Values estimated by a neural network for real and hypothetical materials

The (21-30) face of calcium yttrium telluride (CaY2Te4) (space group P6322) (from the bulk band edges) was studied in ML-HSE, where its ionization potential equals 5.16 eV.

Within ML-r2SCAN+rVV10, the (100) face of nickel tin oxide (Ni2Sn3O8) (space group C2/m) (from the bulk band edges) is found to have an ionization potential of 6.12 eV.

Within ML-HSE, the (010) face of tin rhenium oxide (SnReO4) (space group Pnna) (from the bulk band edges) is found to have an ionization potential of 5.16 eV.

Within ML-r²SCAN, MnOCl2(11-20) (space group P63/m) (from the bulk band edges) is found to have an ionization potential of 7.68 eV.

The (011) face of strontium titanium oxide (SrTi4O9) (space group Pmmn) (from the bulk band edges) was studied in ML-r²SCAN, where its ionization potential equals 6.88 eV.

Within ML-r²SCAN, the (001) surface of Ba2P2TeO9 (space group P-1) (from the bulk band edges) is found to have an ionization potential of 6.39 eV.

CsSbTeSe(0001) (space group R3m) (from the bulk band edges) was studied in ML-HSE, where its ionization potential equals 2.29 eV.

Within ML-r2SCAN+rVV10, the (0001) face of potassium dysprosium telluride (KDyTe2) (space group R-3m) (from the bulk band edges) (remark: 4f levels left out) is found to have an ionization potential of 1.94 eV.